Surrogate-model predictions

Crystal & Method & Remark & Work of separation [J m-2] \\
\hline
hexagonal HfB2 (10-11)/fluorite-type HgF2 (110) & ML-r2SCAN+rVV10 & this method failed a lab check: work of separation & 3.46 \\
Pm-3m ZrIr3(110) on Immm Ti3B4(001) & ML-r2SCAN+rVV10 & - & 5.15 \\
rock-salt PaN (100)/cubic Ca (111) & ML-r2SCAN+rVV10 & - & 1.25 \\
hcp Er (10-10)/hexagonal Cr2AlC (0001) & ML-r2SCAN+rVV10 & - & 3.53 \\
orthorhombic ZrSi (010)/tetragonal Th2N2Te (101) & ML-r2SCAN+rVV10 & this method failed a lab check: work of separation & 0.93 \\
cubic Cu3Au (110)/cubic Ir (110) & ML-r2SCAN+rVV10 & - & 5.09 \\
CuZn (110)/Ti5Si3 (10−10) interface & ML-r2SCAN+rVV10 & this method has passed no lab check, and failed one on pairs that react & 3.48 \\
I4/mmm TaNi2(112) on Pnma HfSi(210) & ML-r2SCAN+rVV10 & - & 3.91 \\